| Formula | Space group | Theory | Remark | Result |
|---|---|---|---|---|
| 80.6HfO2-14.7SrO-4.7Y2O3 glass (mol%) | - | ML-r2SCAN+rVV10 | a learned potential made the glass | formation energy -3.7 eV/atom |
| Pt2Cu2Ga | P4/mbm | ML-DFT-r2SCAN | - | energy of formation -0.3 eV/atom |
| GaBi | Pnnm | ML-r2SCAN+rVV10 | - | bulk modulus 36 GPa |
| 72SnO2-14.3In2O3-13.7GeO2 glass (mol%) | - | ML-r2SCAN+rVV10 | a learned potential made the glass | Young's modulus 117 GPa |
| 52.3ZnO-25.5Al2O3-17MgO-5.2Ga2O3 glass (mol%) | - | ML-r2SCAN+rVV10 | a learned potential made the glass | formation energy -2.5 eV/atom |
| Sb30As6Se64 glass | - | ML-DFT-HSE06 | a learned potential made the glass | estimated gap without tail states 1.6 eV |
| monolayer MoTe2 on Ga(010) | - | ML-r2SCAN+rVV10 with HSE06 band edges | this method failed a lab check | electron barrier 0.6 eV |
| As10Te20Se70 glass | - | ML-r2SCAN+rVV10 | a learned potential made the glass | formation energy 0.1 eV/atom |
| InAs0.875Sb0.125/InP0.8125Sb0.1875 on InP(001) | - | ML-HSE06+SOC | this method failed a lab check | hole barrier from the first layer into the second 0.3 eV |
| LaYO3 | C2 | ML-DFT-r2SCAN | - | mean electron mass 0.7 m_e |
| Ra2NdSbO6 | P21/c | ML-DFT-r2SCAN | - | electronic permittivity 4.1 |
| Lu2CuMnO5 | P-6m2 | ML-r2SCAN+U | - | mean electron mass 1.4 m_e |
| Ge0.9375Si0.0625/Sn0.0625Ge0.9375 heterostructure, coherently strained to (110)-oriented InSb | - | ML-HSE06+SOC | this method failed a lab check | electron barrier from the first layer into the second 0.0 eV |
| 51.1SiO2-37.8SrO-11.1Al2O3 glass (mol%) | - | ML-DFT-r2SCAN | a learned potential made the glass | estimated gap with tail states 4.3 eV |
| Co71Hf21B8 glass | - | ML-DFT-r2SCAN | a learned potential made the glass | formation energy -0.1 eV/atom |
| I4/m Ba2CaWO6 (110)/Fm-3m ThO2 (111), coincidence cell 2 | - | ML-r2SCAN+rVV10 | this method failed a lab check | work of separation 1.1 J/m² |